Values estimated by a neural network for materials that may not exist (not first-principles results):

When Pd₁₅Ga₂Mg₄Ba₃ (space group P4/mmm, no. 123) is calculated with ML-r²SCAN, the bulk modulus B_0 is 90 GPa.